* TlPt(SO₄)₂ in C2/m: ML-HSE06 hybrid DFT predicted band gap 2.58 eV
* CuRe₈Te₈Se₈Br₃₁ in P1: ML-HSE06+D3 predicted band gap 1.81 eV
* BaCa₃Ge₂ in Pmc2₁: ML-HSE06 hybrid DFT predicted band gap 0.71 eV
* CeSnSe₃ in Cmcm: ML-HSE06 hybrid DFT predicted band gap 0.00 eV
* MnLa₄P₄Se in R3m: ML-HSE06 hybrid DFT predicted band gap 0.65 eV
* TeIn2O4 in Imma: ML-HSE06 hybrid DFT predicted band gap 0.15 eV
* Be₉Zn₃SbAs₃N₄ in Pmn2₁: ML-HSE06 with spin-orbit coupling predicted band gap 1.04 eV
* Nd2Ti2SiSe9 in C2/m: ML-GW (G0W0 from r2SCAN) (remark: 4f levels left out) predicted band gap 1.33 eV
* InY₃S₆ in C2/c: ML-HSE06 hybrid DFT predicted band gap 2.50 eV
* TeMoO₄ in Cmmm: ML-HSE06 hybrid DFT predicted band gap 0.00 eV
* Ag₄BiPS₅ in P6₃mc: ML-evGW0 predicted band gap 1.74 eV
* Er4CrMo3O16 in I4122: ML-HSE06 hybrid DFT (remark: 4f levels left out) predicted band gap 1.95 eV
* K2MgBr2F2 in I4/mmm: ML-HSE06 hybrid DFT predicted band gap 6.07 eV
* NaVSi₆ in Ibam: ML-GW (G0W0 from r2SCAN) predicted band gap 0.42 eV
* Li₂BaCd₂O₄ in C2/m: ML-HSE06 hybrid DFT predicted band gap 2.76 eV
* SrHfWO₆ in P3̄1c: ML-HSE06 hybrid DFT predicted band gap 4.99 eV